Estimates, from a fitted model

Each compound, then its ML-estimated E_g [electron-volts]
Cd2Dy3O7Rb, 3.73
BaNa2O4Sn [I-42d], 3.79
Cd0.96Cu0.04Cl2, 4.86
Ce0.4Ti0.6O2, 2.80
BaMgSeF, 2.83
AgBi0.3In0.7PbSe3, 0.89
Br8Na2Rb2W, 1.69
Sn2PdBr6, 2.21
Sb2S2.7Se0.3, 1.52
RhSnTi, 0.36
La0.2Ti2Bi0.8O20, 2.33
BCoCu2S5 [Pbam], 1.13
Ga0.1In0.9As0.28Sb0.72 [F-43m], 0.22
MoSe0.92S0.08O, 1.47
TbP0.75As0.25S4, 2.73
AgInS4Si, 2.89